These calculated values have been blurred a little, so none is exact.

For Hf on Si's site next to Si on N's site in beta-Si3N4 (P63/m), we find the approximate PBE0 E_bind ((Hf_Si–Si_N) (q = -1) from Hf_Si (q = 0) + Si_N (q = -1), positive = bound) to be about -0.3 eV.
In this work, the three-dimensional diffusion barrier (upper limit) for Cl_i diffusion in rutile TiO2 (#136, q = +1) at the approximate r2SCAN level is about 1.17 eV.
Q: What is the approximate r2SCAN (VASP, unrelaxed, k points: 4, spin orbit: False) change in electron Schottky barrier height for the In-doped a-Ti0.50(Si,Ge)0.50/Si0.5Ge0.5 contact (sample 10, dopant on Ge site 3 in plane 4, with 2 Ge and 2 Si neighbors)? A: 0.51 eV.
System: the interface of In0.8125Ga0.1875As0.1875P0.8125 with In0.6875Al0.3125As0.6875P0.3125 grown on InP(001); functional: approximate HSE06 + SOC; band offset CBM(In0.6875Al0.3125As0.6875P0.3125) − CBM(In0.8125Ga0.1875As0.1875P0.8125): about 0.28 eV.
Q: What is the approximate HSE06 highest saddle-point energy for solute jumps for vacancy-mediated Mg diffusion on the Al sublattice in AlAs (q = -4) (remark: The guest and the vacancy have formal charges of one sign, so they may repel, and be kept together only by the definition; In r2SCAN a form with the empty site further from the guest, or the host further rearranged, lies up to 0.3 eV below the lowest compact form; The r2SCAN search in 216 sites also met a path whose top is at only about 1.5 eV)? A: about 0.70 eV.
Here the metastable (3-/4-) thermodynamic transition level above the valence band edge for a Si monovacancy (V_Si) in zircon-type ZrSiO4 (remark: v_Si can rearrange into a lower defect) is given by approximate r2SCAN as 2.10 eV.
With the approximate r2SCAN functional, the interface segregation energy with respect to a bulk-like site in Si0.5Ge0.5 for arsenic replacing germanium or silicon at the interface of Si0.5Ge0.5 grown on (001)-oriented germanium (1.55×10¹⁴/cm²) (remark: the alloy is an ordered stand-in) works out to 0.1 eV.
The approximate HSE06 number for the E_bind (Fermi energy at mid-gap, positive = bound) of a Ge–vacancy defect pair (Ge_C–V_C) in diamond (C) is 5.87 eV.
At the approximate HSE06 level, the E_bind (neutral defects, positive = bound) for a vacancy–H defect pair (V_O–H_i) in ZnO (remark: the atom fills the vacancy) is 0.7 eV.
According to approximate HSE06, the (-/3-) thermodynamic transition level above the valence band edge for a N interstitial defect (N_i) in monoclinic HfO2 (#14) (remark: N_i(-3) can rearrange into a lower defect; the host may rearrange around N_i(-3); N_i can rearrange into a lower defect) equals about 3.50 eV.
Q: What is the approximate r2SCAN three-dimensional diffusion barrier (upper limit) for Zr_i diffusion in GaN (q = +2)? A: about 1.80 eV.
Based on approximate r2SCAN, the (3-/4-) thermodynamic transition level above the valence band edge for a Be–vacancy defect pair (Be_Ga–V_Ga) in GaN (remark: Be_Ga–v_Ga(-4) may not be converged; Be_Ga–v_Ga can rearrange into a lower defect) is estimated at about 3.1 eV.
For tin diselenide/bismuth telluride bilayer (remark: this method failed a lab check: barrier for holes), the band offset VBM(Bi2Te3) − VBM(SnSe2) at the approximate r2SCAN+rVV10 with HSE06 band edges level of theory is about 0.6 eV.
Question: For a Se–vacancy defect pair (Se_P–V_P) in InP, what is the metastable (2+/+) thermodynamic transition level above the valence band edge in approximate r2SCAN? Answer: about 0.53 eV.
The predicted E_bind (Fermi energy at the conduction band edge, positive = bound) for an Y–vacancy defect pair (Y_Ge–V_O) in alpha-quartz GeO2 (remark: the host may rearrange around Y_Ge–v_O(-1); Y_Ge can rearrange into a lower defect), using approximate HSE06, is about 0.21 eV.
The approximate HSE06 data give the change in the band discontinuities ΔE_v and ΔE_c (In0.5Al0.5As minus InP) for Cl_i at the In0.5Al0.5As/InP(001) heterointerface (1.43×10¹⁴/cm²) (remark: a nearly equal site gives another shift) as -0.07 eV.
